Rough figures, taken from calculations and perturbed at random

A defect pair of a Ti atom occupying a Hf lattice site and a Si atom occupying a Hf lattice site in monoclinic hafnium dioxide was studied in approximate HSE, where its complex binding energy (energy cost of separating the pair) for neutral pair from neutral constituents equals 0.32 eV.